{"formula": "ZnAlAsSe", "sg": "R3m, no. 160", "case": "substitutional O on the As site (O_As)", "xc": "an ML model of the study of a defect (r2SCAN, against HSE06's band edges, with one trapped carrier's self-interaction removed)", "remark": "further charges may be stable", "defect formation enthalpy at mid-gap EF under the growth conditions most favourable to the defect [eV]": 2.69}
{"formula": "BiCrGeO6", "sg": "P42nm", "xc": "ML-DFT-HSE06", "estimated band gap [eV]": 1.85}
{"formula": "Sb(0001) on MgO(110) (rock salt structure)", "xc": "ML-r2SCAN+rVV10 with HSE06 band edges", "ΦBn [eV]": 3.89}
{"formula": "amorphous Fe65Ni14B21", "xc": "ML-DFT-r2SCAN", "remark": "a learned potential made the glass; the modulus is about 15% above a fully relaxed glass's", "Young's modulus E [GPa]": 171}
{"formula": "amorphous Y80Al20 oxide", "xc": "ML-r2SCAN+rVV10", "remark": "a learned potential made the glass", "per-atom formation energy [eV/atom]": -3.72}
{"formula": "monolayer Bi2Te3 on Tl(10-10)", "xc": "ML-r2SCAN+rVV10", "unrelaxed work of separation W_sep [J m⁻²]": 0.45}
{"formula": "Ti₃NbPd", "sg": "C2/m, no. 12", "xc": "ML-DFT-r2SCAN", "bare plasma frequency ωpl [eV]": 3.02}
{"formula": "AgTaO₃/Sr₀.₅Ca₀.₅Zr₀.₂₅Sn₀.₇₅O₃ heterostructure, pseudomorphic on PbHfO₃(001)", "xc": "an ML model of a dielectric-dependent hybrid+SOC", "remark": "this method failed a lab check", "conduction band discontinuity ΔEc (positive if higher in Sr₀.₅Ca₀.₅Zr₀.₂₅Sn₀.₇₅O₃) [eV]": 0.83}